# Properties predicted by machine learning (not calculations)

interface between Sb (0001) and thortveitite-structured Y₂Si₂O₇ (110) | ML-r2SCAN+rVV10 (remark: this method failed a lab check) | work of separation: 0.35 J m⁻²
interface between CuZn (110) and B-terminated aluminium diboride-structured ZrB₂ (0001) | ML-r2SCAN+rVV10 (remark: this method failed a lab check) | work of separation: 3.77 J m⁻²
interface between Ca (111) and rhombohedral MoB2-structured MoB₂ (101̄4) | ML-r2SCAN+rVV10 (remark: this method failed a lab check) | work of separation: 2.61 J m⁻²
interface between Rh (111) and fluorite-structured CeO₂ (110) | ML-r2SCAN+rVV10 (remark: this method failed a lab check) | work of separation: 1.69 J m⁻²
interface between Al₃Sc (111) and niobium monoxide-structured NbO (110) | ML-r2SCAN+rVV10 (remark: this method failed a lab check) | work of separation: 2.71 J m⁻²
interface between In (101) and rock salt-structured LiCl (001) | ML-r2SCAN+rVV10 (remark: this method failed a lab check) | work of separation: 0.25 J m⁻²
interface between Ga (010) and VSi-terminated A15-structured V₃Si (001) | ML-r2SCAN+rVV10 (remark: this method failed a lab check) | work of separation: 3.02 J m⁻²
interface between Ni (001) and MnP-structured NiSi (011) | ML-r2SCAN+rVV10 (remark: this method failed a lab check) | work of separation: 4.10 J m⁻²